Surrogate-model predictions

formula; symmetry; system; method; remark; result
diamond cubic Si; Fd-3m; Sb on Si's site next to Se on Si's site; ML-predicted HSE; -; E_b (energy cost of separating the pair) for (Sb_Si–Se_Si)• from Sb_Si• + Se_Si× 0.65 eV
bixbyite Y2O3; -; Pd_i diffusion, q=+4; surrogate r²SCAN; -; migration barrier 1.95 eV
4H-SiC; -; aluminum–nitrogen complex (Al_Si–N_i); ML-HSE; shallow levels aren't counted; trap level E_t − E_v (1+/0) 0.53 eV
corundum (Al2O3); -; lanthanum–lithium complex (La_Al–Li_Al); ML-HSE; -; E_b (energy cost of separating the pair) for E_F = E_v + E_g/2 0.29 eV
zircon (ZrSiO4); -; lanthanum–strontium complex (La_Zr–Sr_Si); ML-estimated HSE; -; E_b (energy cost of separating the pair) for (La_Zr–Sr_Si)• from La_Zr′ + Sr_Si•• 0.85 eV
zinc-blende GaAs; F-43m; S on As's site next to interstitial N; ML-estimated HSE; shallow levels aren't counted; trap level E_t − E_v (1+/0) 0.06 eV
alpha-quartz SiO2; P3221; Nb on Si's site next to interstitial Li; ML-estimated HSE; shallow levels aren't counted; acceptor ionization energy (0/1-) 7.28 eV
zinc-blende ZnSe; -; As_i diffusion, q=0; surrogate r²SCAN; -; migration barrier 0.45 eV
C-type Sc2O3; -; arsenic–niobium complex (As_O–Nb_Sc); ML-predicted HSE; -; E_b (energy cost of separating the pair) for neutral defects 2.69 eV
wurtzite AlN; P63mc; scandium on the aluminum site complexed with a vanadium interstitial defect; ML-HSE; -; E_b (energy cost of separating the pair) for neutral defects 0.64 eV
HfO2; Pca21; Br on O's site next to Lu on Hf's site; estimated HSE; shallow levels aren't counted; trap level E_t − E_v (3+/2+) 0.36 eV
zinc-blende SiGe; F-43m; Br on Si's site next to Co on Ge's site, an ordered alloy; ML-HSE; shallow levels aren't counted; trap level E_t − E_v (2+/0) 0.48 eV